# ML estimates for real and hypothetical materials

| crystal | space group | system | functional | remark | result |
|---|---|---|---|---|---|
| orthorhombic BaCO3(100) covered by orthorhombic BaI2(001) | - | - | ML-r2SCAN+rVV10 with HSE06 band edges | - | hole barrier from BaI2 into BaCO3 1.41 eV |
| tetragonal Er3Nb6AlGe3 (erbium niobium aluminum germanide) | P42nm | (201) slab | ML-DFT (r2SCAN) | - | specific surface energy 1.71 J m-2 |
| Sn(100) on PbF2(111) (fluorite structure) | - | - | ML-r2SCAN+rVV10 | this method failed a lab check | separation work 0.38 J m-2 |
| Ca5Sb3/InAlP2(001) Schottky contact | - | - | ML-r2SCAN with HSE06 band edges | this method failed a lab check | n-type SBH 0.86 eV |